The numbers that follow are not calculations or measurements: all are machine-learned estimates of what the specified method would give. Some random noise has been added.

ML-r2SCAN+rVV10 puts the interfacial work of separation for tetragonal zirconia-structured HfO₂(101) coated with In(101), with a sheet density of 3.6e14 O atoms per cm² at the boundary (remark: this method failed a lab check: a work of adhesion's change between two substrates) at 1.3 J m⁻².
The relaxed work of separation (impurity left on the energetically preferred surface) for the Bi(0001)/W-terminated W₂B(001) interface with C at 0.43 monolayer coverage (remark: not checked against measurements), according to ML-DFT-r2SCAN, is about 1.7 J m⁻².
Checked the ML-r2SCAN+rVV10 work of separation (relaxed, with the impurity staying on whichever surface gives the lower energy) for RuAl(110) in contact with YB₂(101̄1) across an interface containing 2/3 ML of Cl (remark: this method has passed no lab check, and failed one on pairs that react) and got 0.64 J m⁻².
The predicted interfacial work of separation for Mo(110) on tetragonal zirconia-structured ZrO₂(101) with O at 0.20 monolayer coverage where the two meet (remark: not checked against measurements), using ML-DFT-r2SCAN, is about 1.3 J m⁻².
Density functional theory with ML-r2SCAN+rVV10 puts the interfacial work of separation (both surfaces relaxed, impurity retained by the one that binds it more strongly) for PbO(001) coated with Pt₃Sn(111), with H at 12.0 atoms per nm² at the boundary (remark: this method failed a lab check: a work of adhesion's change between two substrates) at 0.4 J m⁻².
